an ML model of a dielectric-dependent hybrid + spin-orbit coupling predicts that La0.5Y0.5LuO3/SrHf0.25Sn0.75O3 on Sr0.5Pb0.5Sn0.75Ti0.25O3(001) (remark: this method failed a lab check) has a hole barrier from the first layer into the second of 1.18 eV.